Estimated by a model fitted to DFT

orthorhombic CaTi2O4(001)/tetragonal Zr3GeO8(001)
functional: surrogate r2SCAN+rVV10
remark: this method failed a lab check: work of separation
work of separation: 2.1 J/m²

cubic LaTe(100)/cubic NaBr(100)
functional: surrogate r2SCAN+rVV10
remark: this method failed a lab check: work of separation
work of separation: 0.3 J/m²

Ga(010) on NbN(110) (rock salt structure)
functional: surrogate r2SCAN+rVV10
remark: this method has passed no lab check, and failed one on pairs that react
work of separation: 2.6 J/m²

P-6m2 WC(10-10) on Pnma CsPbBr3(010)
functional: surrogate r2SCAN+rVV10
remark: this method failed a lab check: work of separation
work of separation: 0.5 J/m²

P63/mmc TiSe(10-10) on Pm-3m YMg(100)
functional: surrogate r2SCAN+rVV10
work of separation: 1.8 J/m²

orthorhombic CrB(010)/hexagonal MnTe(0001)
functional: surrogate r2SCAN+rVV10
remark: this method failed a lab check: work of separation
work of separation: 1.8 J/m²

cubic YbPd(111)/hexagonal Cr2AlC(0001)
functional: surrogate r2SCAN+rVV10
work of separation: 3.4 J/m²

cubic NdCd(110)/trigonal MgBr2(0001)
functional: surrogate r2SCAN+rVV10
remark: this method failed a lab check: work of separation
work of separation: 0.3 J/m²

cubic MgPd(110)/hexagonal BaAg5(11-21)
functional: surrogate r2SCAN+rVV10
work of separation: 1.8 J/m²

tetragonal Ta2B(001)/cubic SrTl(100)
functional: surrogate r2SCAN+rVV10
work of separation: 2.5 J/m²

cubic Ti3AlN(100)/cubic YZn(100)
functional: surrogate r2SCAN+rVV10
work of separation: 2.7 J/m²

hexagonal ZrNi3(10-10)/hexagonal Re(10-11)
functional: surrogate r2SCAN+rVV10
work of separation: 5.6 J/m²

tetragonal NiSi3P4(100)/tetragonal Cu2WS4(001)
functional: surrogate r2SCAN+rVV10
work of separation: 0.2 J/m²

cubic PtAl(100)/hexagonal Tc(10-11)
functional: surrogate r2SCAN+rVV10
work of separation: 4.1 J/m²

Fm-3m Co2FeAl(100) on Cmcm YSi(001)
functional: surrogate r2SCAN+rVV10
work of separation: 3.5 J/m²

hexagonal Co(0001)/cubic K2SiF6(111)
functional: surrogate r2SCAN+rVV10
remark: this method failed a lab check: work of separation
work of separation: 0.3 J/m²

Zn(0001) deposited on B-terminated Mo2B(001)
functional: surrogate r2SCAN+rVV10
remark: this method has passed no lab check, and failed one on pairs that react
work of separation: 2.3 J/m²

TiAl(101) deposited on ZrSiO4(100)
functional: surrogate r2SCAN+rVV10
remark: this method failed a lab check: a work of adhesion's change between two substrates
work of separation: 1.3 J/m²

trigonal Ni2In3(10-10)/cubic ThO2(110)
functional: surrogate r2SCAN+rVV10
remark: this method failed a lab check: work of separation
work of separation: 0.9 J/m²

cubic Ge(100)/hexagonal TlInS2(0001)
functional: surrogate r2SCAN+rVV10
work of separation: 0.6 J/m²

Immm K2PtS2(011) on P-421m BaS3(100)
functional: surrogate r2SCAN+rVV10
work of separation: 0.4 J/m²

monoclinic Nb2Se(100)/orthorhombic AuSn4(001)
functional: surrogate r2SCAN+rVV10
work of separation: 1.4 J/m²

Pm-3n Nb3Pt(100) on P2/c Lu2WO6(101)
functional: surrogate r2SCAN+rVV10
remark: this method failed a lab check: work of separation
work of separation: 2.6 J/m²

cubic RuAl(100)/tetragonal PdS(001)
functional: surrogate r2SCAN+rVV10
remark: this method failed a lab check: work of separation
work of separation: 3.5 J/m²